Neural-network predictions for possibly hypothetical materials

monoclinic ordered AgGaTe1.5S0.5 (C2), neutral S vacancy, μ_S at the S-rich limit
functional: ML-r²SCAN+rVV10
defect formation enthalpy ΔH_f: 2.36 eV

a-GeO2–ZnO (95 mol% GeO2, 5 mol% ZnO)
functional: ML-r²SCAN+rVV10
remark: a learned potential made the glass
tensile modulus: 43.5 GPa